MgMnN in P42/mnm, (301) surface by ML-r2SCAN → surface energy σ 1.38 J m-2
Hf2FeAl3 intermetallic in R-3m, (02-21) surface plane by an ML model of the study of adsorption in HSE06 (starting from r2SCAN's structures) → HSE06 adsorption energy of CO -2.37 eV
BaYGe3 in Cmcm by ML-r2SCAN → electron-phonon resistivity at 300 K 67 μΩ·cm
Al2VO(BiO3)2 in R32 by ML-HSE06 → electronic contribution to the dielectric constant 3.90
YSc2Pd4Zn intermetallic in R-3m by ML-r2SCAN → electron-phonon resistivity at 300 K 28.2 μΩ·cm
YTiZn15GaCu in R-3m, Y and Zn on each other's sites, charge: 0 by ML-r2SCAN → swap energy ΔE_swap for two nearby atoms 2.41 eV
lithium technetium fluoride LiTcF8 in P4/nmm by ML-r2SCAN → hole eff. mass 13.7 mₑ
Ca8Te9PPd9 in P-6c2 by ML-r2SCAN → intraband plasma frequency 2.06 eV
Al2Ga3Cu15 in Pmmn by ML-r2SCAN (remark: without LO-TO splitting) → highest Γ-point phonon frequency 301 1/cm
Sr2CaSiRuPt2Au6 in I-4 by ML-r2SCAN → formation energy from the elements -0.57 eV atom⁻¹
Ge2SeS in P21/m, In substituting for Ge (In_Ge) by ML-HSE06 (remark: further charges may be stable) → charge-state transition level (0/−) referenced to the VBM 0.48 eV
Al (111) contact on CoO (100) by ML-r2SCAN+rVV10 with HSE06 band edges (remark: this method failed a lab check) → ΦBn 1.88 eV
interface between Ba (110) and Al-terminated γ-LiAlO2-type LiAlO2 (101) by ML-r2SCAN+rVV10 with HSE06 band edges → ΦBn 1.80 eV
YZn (100) contact on tetragonal GeO2 (100) by ML-r2SCAN+rVV10 with HSE06 band edges (remark: this method failed a lab check) → ΦBn -0.31 eV
YPt2 (111) contact on Cu2MgSiSe4 (010) by ML-r2SCAN+rVV10 with HSE06 band edges (remark: this method failed a lab check) → ΦBn 1.02 eV
amorphous As54Ge9Se37 by ML-r2SCAN with HSE06's shift (remark: a learned potential made the glass; this method failed a lab check) → predicted Tauc band gap 1.25 eV
junction between Ba0.5Pb0.5Hf0.25Ti0.75O3 and Sr0.5Pb0.5SnO3 grown on BiSc0.75In0.25O3(001) by an ML model of a dielectric-dependent hybrid with spin–orbit coupling (remark: this method failed a lab check) → valence band lineup (Ba0.5Pb0.5Hf0.25Ti0.75O3 measured from Sr0.5Pb0.5SnO3) 0.13 eV
Pd3Y/a-HfSiO4 stack by ML-r2SCAN (remark: a learned potential made the glass) → rigid work of separation 1.60 J m-2
NaGa(CO3)2 in R-3, (01-12) surface plane by ML-r2SCAN+rVV10 → surface energy σ 0.74 J m-2
interface between Rh (001) and matlockite-type LaOBr (001) by ML-r2SCAN+rVV10 with HSE06 band edges → ΦBn 1.69 eV
ytterbium tantalum oxide Yb2Ta5O9 in P4/mmm, neutral missing Yb atom (v_Yb), at the Yb-rich extreme by ML-r2SCAN → defect formation enthalpy ΔHf 2.42 eV
Ir2WO6 in P-421m, (102) surface by ML-r2SCAN → WF 5.60 eV
lanthanum iridium silicide LaIr2Si in Cmcm, (001) surface plane by ML-r2SCAN → WF 3.77 eV
melt-quenched amorphous Si-Al-O-N (cation ratio Si:Al = 87:13, N/(N+O) = 0.92) by ML-r2SCAN+rVV10 (remark: a learned potential made the glass) → formation energy -1.24 eV atom⁻¹